Estimates, from a fitted model

# ML-estimated tensile modulus [GPa]; ML-estimated Debye temperature [K]; ML-estimated thermal conductivity λ [W m⁻¹ K⁻¹]
Al0.6Cd0.4 (Fm-3m), 68, 279, 71
Sn0.6195Rh0.2655Cr0.112O0.0018, 131, 256, 5.5
Co0.92Pt0.08Ir7, 481, 389, 77
Li8MnSe6 (R-3), 50, 289, 2.19
Ta0.6V0.4C, 503, 663, 25.5
Al0.16Co0.24Fe0.06Ta0.54, 217, 306, 10.5
C0.95Rh0.05 (Fd-3m), 326, 986, 111
YLaYbLuSi4O14, 174, 483, 3.53
TiV2O7, 95, 435, 3.94
ZrC0.9024N0.0576, 404, 698, 28.7
Tb0.1Sc0.9C0.99 (Fm-3m), 230, 650, 8.6
MgCrFeO3.8S0.2, 163, 552, 4.24
Zr2TeN2, 171, 387, 8.6
Ag4(SeO4)Te, 39.5, 181, 0.440
Ti0.82Mo0.18C, 485, 876, 27.8
Sm2Hf1.96Zr0.04O7, 234, 459, 1.79
Ta0.86V0.14C (Fm-3m), 511, 602, 25.2
Co1.445Gd0.255Sn, 166, 331, 8.9
Hf0.28Nb0.72P2, 257, 546, 9.6
Cs2HgN4C4, 8.6, 101, 1.40
Ti0.89Nb0.11C, 471, 892, 35.6
HfNbTaZrVC5, 455, 602, 14.3
BaFeSb, 57, 198, 1.80
Pb2W (I4/mmm), 90, 168, 10.1